amorphous Ga15As8Sb11Te66 was studied in ML-r2SCAN+D3 (remark: a learned potential made the glass), where its estimated gap without tail states equals 0.99 eV.

a (11-1)-oriented monoclinic InTa2N2 surface (space group P2_1/c) was studied in ML-r²SCAN, where its work function equals 3.87 eV.

amorphous Si0.71Al0.21Ge0.08O1.9 was studied in ML-r2SCAN+rVV10 (remark: a learned potential made the glass), where its Young's modulus equals 70 GPa.

amorphous Ni0.52Fe0.3B0.18 was studied in ML-r²SCAN (remark: a learned potential made the glass), where its formation energy equals -0.02 eV/atom.